# Learned estimates of DFT results (not first-principles results)

We ran ML-DFT-r2SCAN on the (001) surface of Ti2Si [I4/mcm] and found that its specific surface energy is 2.5 J/m2.
When amorphous Fe79B8Nb9Zr4 is calculated with ML-DFT-r2SCAN (remark: a learned potential made the glass; the modulus is about 15% above a fully relaxed glass's), the Young's modulus (Y) is 141 GPa.